Surrogate-model predictions

V(110) on LaOCl(001) (matlockite structure) | ML-r2SCAN+rVV10 (remark: this method failed a lab check: a work of adhesion's change between two substrates) | interface separation energy: 0.94 J/m²
film of monoclinic Ta6S (10-1) on vacancy-ordered double perovskite Cs2ZrCl6 (110) | ML-r2SCAN+rVV10 (remark: this method failed a lab check: work of separation) | work of separation per unit area: 0.59 J/m²
film of cubic ZnSe (110) on trigonal Se (10-10) | ML-r2SCAN+rVV10 | work of separation per unit area: 0.21 J/m²
film of InSe (0001) [P6_3/mmc] on C54 RuAl2 (001) | ML-r2SCAN+rVV10 | work of separation per unit area: 0.62 J/m²
Cmcm CaPtO3(110) on I4/mmm Ba2ZrO4(001) | ML-r2SCAN+rVV10 | work of separation per unit area: 1.08 J/m²
film of tetragonal Nb3Si2 (110) on face-centered cubic Al (110) | ML-r2SCAN+rVV10 | work of separation per unit area: 3.57 J/m²
Fm-3m KH(100) on Pbca PdSe2(001) | ML-r2SCAN+rVV10 | work of separation per unit area: 0.45 J/m²
film of cubic ZrOS (110) on palmierite-type Ba3V2O8 (01-12) | ML-r2SCAN+rVV10 | work of separation per unit area: 1.3 J/m²
film of hexagonal ZrNi3 (10-10) on rhombohedral RbPrSe2 (10-11) | ML-r2SCAN+rVV10 (remark: this method failed a lab check: work of separation) | work of separation per unit area: 1.14 J/m²
film of rutile-type IrO2 (100) on cubic ZrOS (110) | ML-r2SCAN+rVV10 (remark: this method failed a lab check: work of separation) | work of separation per unit area: 1.97 J/m²
film of orthorhombic CoGe2 (110) on fcc Cu (110) | ML-r2SCAN+rVV10 | work of separation per unit area: 2.77 J/m²
film of rhombohedral NaNO3 (10-11) on t-ZrO2 (100) | ML-r2SCAN+rVV10 | work of separation per unit area: 0.74 J/m²